Machine-learning estimates, not calculations

formula, theory, remark, ideal work of separation [J/m²]
Ti2O(01-11) [P-3m1]/YAg(100) [Pm-3m], ML-estimated r2SCAN+rVV10, -, 2.29
Ca(111) [Fm-3m]/BaPd(010) [Cmcm], ML-estimated r2SCAN+rVV10, -, 0.85
C2 Ni5Ge3(100) on P42/mnm FeF2(001), ML-estimated r2SCAN+rVV10, this method failed a lab check: work of separation, 1.37
BeSe(110) [F-43m]/AlSb(110) [F-43m], ML-estimated r2SCAN+rVV10, -, 0.19